# Estimates from a network trained on simulations for real and hypothetical materials

With ML-r2SCAN+rVV10, we obtain for Bi4Se5S (space group P21/m, #11) a bulk modulus K of 32.3 GPa. With ML-r2SCAN meta-GGA, we obtain for the (10-12) surface of CuTi4O2 (space group P-3m1, #164) a work function φ of 3.49 eV. Calculations on 1L ZrNCl in contact with Rh(111) with ML-r2SCAN+rVV10 with HSE06 band edges (remark: this method failed a lab check) yield an electron injection barrier of 0.25 eV. With ML-r2SCAN meta-GGA, we obtain for InZr3N (space group Pm-3m, #221) a predicted VBM–CBM gap of 0.00 eV. With ML-PBEsol + spin-orbit coupling, we obtain for Ca4V15Cu2Te4Pt (space group P1, #1) a bulk resistivity at room temperature of 180 uOhm cm. Calculations on amorphous As26Ge8Si12Se54 with ML-HSE06 hybrid DFT (remark: a learned potential made the glass) yield a predicted E_g (without band tails) of 2.32 eV. With ML-HSE06 + spin-orbit coupling, we obtain for the Al0.0625Ga0.9375As0.5Sb0.5/GaSb0.5625As0.4375 interface, strained to AlSb (001) (remark: this method failed a lab check) a conduction band lineup (GaAs0.4375Sb0.5625 measured from Al0.0625Ga0.9375As0.5Sb0.5) of -0.01 eV. With ML-r2SCAN meta-GGA, we obtain for strontium selenite (space group R3c, #161) a predicted VBM–CBM gap of 4.25 eV.